# Output of a DFT surrogate for possibly hypothetical materials (not calculations)

Compound  Space group  Method  ε_s
PdMgAl2O6  P2_1/c  ML-r2SCAN  11.6
Gd6BaSi3B6O24F2  P3m1  ML-r2SCAN  11.6
Al4BaTe7  P1  ML-HSEsol  12.4
Zn2Sc2Si7O19  C2  ML-r2SCAN  7.1
LaV(P2O7)2  C2/c  ML-r2SCAN+U and HSE06  11.0
fergusonite NbSmO4  -  ML-HSEsol  19.7
MgSiSbP  I2_12_12_1  ML-r2SCAN and r2SCAN+rVV10  11.6
MnMgN2  R-3m  ML-r2SCAN  27.3
CoNiO3(SO3)·H2O  P-1  ML-r2SCAN+U and HSE06  6.6
Be2ZnTe3  Cc  ML-r2SCAN and r2SCAN+rVV10  9.1
Sr6Mg6Zn2Te3Br22  Pc  ML-r2SCAN and r2SCAN+rVV10  9.0
AlNpY3Ra3O12  Cmc2_1  ML-r2SCAN+rVV10  16.2
Ti6FeSbO16  P2  ML-r2SCAN+U and HSE06  47.4
IrNi2AlRbSe6  P-1  ML-r2SCAN  13.9
Hg2TlKF8  P2/m  ML-r2SCAN  10.0
LaCsSiO4  P1  ML-r2SCAN  11.7
In2Cd2Se5  C2  ML-r2SCAN and r2SCAN+rVV10  10.3
SrIF3  P-6m2  ML-PBE0  12.6
Al2Y6GeSe14  P3  ML-r2SCAN  18.1
Na2Ba2SOF2  P4mm  ML-r2SCAN  12.1
Ba3Re4GeMo2O15  Pmn2_1  ML-r2SCAN+rVV10  19.1
Na4Ca4YBi3Mo4O24  P-1  ML-r2SCAN  15.0
K2ZrS3  P21/m  ML-r2SCAN and r2SCAN+rVV10  13.4
Ba7W4S19  C2/m  ML-r2SCANh  14.8
FeZrF7  P31m  ML-r2SCAN+U and HSE06  9.6
ZrSrSm2O6  P2_1/c  ML-HSE06  26.2
MoSnMgF6  P-31c  ML-r2SCAN+U and HSE06  15.6
Sn2Gd2O7  Pmmm  ML-r2SCAN, with HSE06's ε∞  20.5
C12H9BrO  Cc  ML-r2SCAN  3.91
CoTiAs2O8  P-1  ML-r2SCAN+U and HSE06  14.2
ZnScAlO4  P2/m  ML-r2SCAN  14.1
SrNiO2  Pmmn  ML-r2SCAN+U and HSE06  13.5